# ML estimates for materials that may not exist

According to ML-HSE06 with spin–orbit coupling, an In$_{0.375}$Ga$_{0.625}$As$_{0.75}$P$_{0.25}$/In$_{0.25}$Ga$_{0.75}$As$_{0.625}$Sb$_{0.375}$ heterostructure on GaAs$_{0.3125}$Sb$_{0.6875}$(001) (remark: this method failed a lab check) has a hole barrier from In$_{0.375}$Ga$_{0.625}$As$_{0.75}$P$_{0.25}$ into In$_{0.25}$Ga$_{0.75}$As$_{0.625}$Sb$_{0.375}$ of -0.26 eV.

According to ML-HSE06 with spin–orbit coupling, an AlAs$_{1-x}$P$_{x}$ (x = 0.6875)/Zn$_{x}$Mg$_{1-x}$S (x = 0.5625) heterostructure on GaSb(001) (remark: this method failed a lab check) has a hole barrier from AlAs$_{0.3125}$P$_{0.6875}$ into Zn$_{0.5625}$Mg$_{0.4375}$S of 1.09 eV.

At the ML-HSE06 with spin–orbit coupling level, an In$_{0.375}$Ga$_{0.625}$As$_{0.3125}$P$_{0.6875}$/Zn$_{0.875}$Cd$_{0.125}$S$_{0.75}$Te$_{0.25}$ heterostructure on GaP(001) (remark: this method failed a lab check) shows a hole barrier from In$_{0.375}$Ga$_{0.625}$As$_{0.3125}$P$_{0.6875}$ into Zn$_{0.875}$Cd$_{0.125}$S$_{0.75}$Te$_{0.25}$ of 0.45 eV.

According to ML-HSE06 with spin–orbit coupling, a Si$_{1-x}$Ge$_{x}$ (x = 0.875)/Si$_{1-x}$Ge$_{x}$ (x = 0.46875) heterostructure on In$_{0.125}$Ga$_{0.875}$As(001) (remark: this method failed a lab check) has a hole barrier from Si$_{0.125}$Ge$_{0.875}$ into Si$_{0.53125}$Ge$_{0.46875}$ of 0.23 eV.

At the ML-HSE06 with spin–orbit coupling level, an In$_{x}$Al$_{1-x}$P (x = 0.5)/Al$_{x}$Ga$_{1-x}$P (x = 0.8125) heterostructure on GaAs(110) (remark: this method failed a lab check) shows a hole barrier from In$_{0.5}$Al$_{0.5}$P into Al$_{0.8125}$Ga$_{0.1875}$P of 0.05 eV.

According to ML-HSE06 with spin–orbit coupling, a ZnSe$_{1-x}$Te$_{x}$ (x = 0.9375)/In$_{x}$Al$_{1-x}$As (x = 0.0625) heterostructure on In$_{0.625}$Al$_{0.375}$As(001) (remark: this method failed a lab check) has a hole barrier from ZnSe$_{0.0625}$Te$_{0.9375}$ into In$_{0.0625}$Al$_{0.9375}$As of 0.32 eV.

At the ML-HSE06 with spin–orbit coupling level, an Al$_{0.375}$Ga$_{0.625}$As$_{0.5}$Sb$_{0.5}$/In$_{x}$Al$_{1-x}$As (x = 0.625) heterostructure on InP(001) (remark: this method failed a lab check) shows a hole barrier from Al$_{0.375}$Ga$_{0.625}$As$_{0.5}$Sb$_{0.5}$ into In$_{0.625}$Al$_{0.375}$As of 0.41 eV.

At the ML-HSE06 with spin–orbit coupling level, an Al$_{0.6875}$Ga$_{0.3125}$As$_{0.4375}$Sb$_{0.5625}$/Al$_{0.4375}$Ga$_{0.5625}$As$_{0.4375}$Sb$_{0.5625}$ heterostructure on InP(001) (remark: this method failed a lab check) shows a hole barrier from Al$_{0.6875}$Ga$_{0.3125}$As$_{0.4375}$Sb$_{0.5625}$ into Al$_{0.4375}$Ga$_{0.5625}$As$_{0.4375}$Sb$_{0.5625}$ of -0.11 eV.

At the ML-HSE06 with spin–orbit coupling level, a Zn$_{0.875}$Mg$_{0.125}$S$_{0.4375}$Se$_{0.5625}$/GaAs heterostructure on GaAs(110) (remark: this method failed a lab check) shows a hole barrier from Zn$_{0.875}$Mg$_{0.125}$S$_{0.4375}$Se$_{0.5625}$ into GaAs of -1.27 eV.

According to ML-HSE06 with spin–orbit coupling, AlAs0.5P0.5/MgS on In0.25Al0.75P(110) (remark: this method failed a lab check) has a hole barrier from AlAs$_{0.5}$P$_{0.5}$ into MgS of 2.07 eV.

According to ML-HSE06 with spin–orbit coupling, a GaP/In$_{0.125}$Al$_{0.6875}$Ga$_{0.1875}$As$_{0.125}$P$_{0.875}$ heterostructure on GaP(001) (remark: this method failed a lab check) has a hole barrier from GaP into In$_{0.125}$Al$_{0.6875}$Ga$_{0.1875}$As$_{0.125}$P$_{0.875}$ of 0.21 eV.

According to ML-HSE06 with spin–orbit coupling, an In$_{x}$Al$_{1-x}$As (x = 0.75)/In$_{x}$Al$_{1-x}$Sb (x = 0.125) heterostructure on In$_{0.75}$Al$_{0.25}$As(001) (remark: this method failed a lab check) has a hole barrier from In$_{0.75}$Al$_{0.25}$As into In$_{0.125}$Al$_{0.875}$Sb of -0.59 eV.

At the ML-HSE06 with spin–orbit coupling level, an AlAs$_{1-x}$Sb$_{x}$ (x = 0.3125)/Hg$_{0.625}$Mg$_{0.375}$S$_{0.75}$Te$_{0.25}$ heterostructure on MgSe(110) (remark: this method failed a lab check) shows a hole barrier from AlAs$_{0.6875}$Sb$_{0.3125}$ into Hg$_{0.625}$Mg$_{0.375}$S$_{0.75}$Te$_{0.25}$ of 0.61 eV.

At the ML-HSE06 with spin–orbit coupling level, Al0.5Ga0.5As/In0.9375Al0.0625As0.875Sb0.125 on GaSb(001) (remark: this method failed a lab check) shows a hole barrier from Al$_{0.5}$Ga$_{0.5}$As into In$_{0.9375}$Al$_{0.0625}$As$_{0.875}$Sb$_{0.125}$ of -0.02 eV.

At the ML-HSE06 with spin–orbit coupling level, an In$_{0.0625}$Al$_{0.9375}$As$_{0.0625}$P$_{0.9375}$/In$_{0.5}$Al$_{0.1875}$Ga$_{0.3125}$As$_{0.8125}$P$_{0.1875}$ heterostructure on In$_{0.25}$Ga$_{0.75}$P(001) (remark: this method failed a lab check) shows a hole barrier from In$_{0.0625}$Al$_{0.9375}$As$_{0.0625}$P$_{0.9375}$ into In$_{0.5}$Al$_{0.1875}$Ga$_{0.3125}$As$_{0.8125}$P$_{0.1875}$ of -1.00 eV.

According to ML-HSE06 with spin–orbit coupling, a GaAs$_{1-x}$Sb$_{x}$ (x = 0.9375)/InAs$_{1-x}$Sb$_{x}$ (x = 0.25) heterostructure on InAs(110) (remark: this method failed a lab check) has a hole barrier from GaAs$_{0.0625}$Sb$_{0.9375}$ into InAs$_{0.75}$Sb$_{0.25}$ of 0.26 eV.

At the ML-HSE06 with spin–orbit coupling level, In0.625Al0.25Ga0.125As/In0.0625Ga0.9375As0.0625Sb0.9375 on GaSb(110) (remark: this method failed a lab check) shows a hole barrier from In$_{0.625}$Al$_{0.25}$Ga$_{0.125}$As into In$_{0.0625}$Ga$_{0.9375}$As$_{0.0625}$Sb$_{0.9375}$ of -0.62 eV.

According to ML-HSE06 with spin–orbit coupling, a Zn$_{x}$Cd$_{1-x}$Se (x = 0.1875)/In$_{0.625}$Al$_{0.375}$As$_{0.4375}$P$_{0.5625}$ heterostructure on InP(001) (remark: this method failed a lab check) has a hole barrier from Zn$_{0.1875}$Cd$_{0.8125}$Se into In$_{0.625}$Al$_{0.375}$As$_{0.4375}$P$_{0.5625}$ of -0.39 eV.

According to ML-HSE06 with spin–orbit coupling, a GaSb/In$_{0.875}$Ga$_{0.125}$As$_{0.5625}$Sb$_{0.4375}$ heterostructure on Al$_{0.875}$Ga$_{0.125}$As(001) (remark: this method failed a lab check) has a hole barrier from GaSb into In$_{0.875}$Ga$_{0.125}$As$_{0.5625}$Sb$_{0.4375}$ of 0.25 eV.

At the ML-HSE06 with spin–orbit coupling level, an In$_{0.375}$Ga$_{0.625}$As$_{0.1875}$P$_{0.8125}$/ZnSe heterostructure on In$_{0.25}$Ga$_{0.75}$As(001) (remark: this method failed a lab check) shows a hole barrier from In$_{0.375}$Ga$_{0.625}$As$_{0.1875}$P$_{0.8125}$ into ZnSe of 0.54 eV.

According to ML-HSE06 with spin–orbit coupling, an Al$_{0.625}$Ga$_{0.375}$As$_{0.0625}$Sb$_{0.9375}$/Al$_{x}$Ga$_{1-x}$As (x = 0.375) heterostructure on InP(001) (remark: this method failed a lab check) has a hole barrier from Al$_{0.625}$Ga$_{0.375}$As$_{0.0625}$Sb$_{0.9375}$ into Al$_{0.375}$Ga$_{0.625}$As of 0.60 eV.

At the ML-HSE06 with spin–orbit coupling level, a Zn$_{x}$Cd$_{1-x}$Te (x = 0.0625)/CdS$_{1-x}$Te$_{x}$ (x = 0.875) heterostructure on MgS$_{0.0625}$Te$_{0.9375}$(001) (remark: this method failed a lab check) shows a hole barrier from Zn$_{0.0625}$Cd$_{0.9375}$Te into CdS$_{0.125}$Te$_{0.875}$ of 0.09 eV.

At the ML-HSE06 with spin–orbit coupling level, In0.1875Ga0.8125Sb/Zn0.25Cd0.75S0.4375Te0.5625 on GaSb(001) (remark: this method failed a lab check) shows a hole barrier from In$_{0.1875}$Ga$_{0.8125}$Sb into Zn$_{0.25}$Cd$_{0.75}$S$_{0.4375}$Te$_{0.5625}$ of 1.06 eV.

According to ML-HSE06 with spin–orbit coupling, a GaAs$_{1-x}$Sb$_{x}$ (x = 0.6875)/In$_{x}$Al$_{1-x}$P (x = 0.625) heterostructure on InAs(001) (remark: this method failed a lab check) has a hole barrier from GaAs$_{0.3125}$Sb$_{0.6875}$ into In$_{0.625}$Al$_{0.375}$P of 0.82 eV.